Task: estimate the ML-DFT-r2SCAN result for Cs4(O2)6F in Im-3, #204.
Answer: me* 4.3 m₀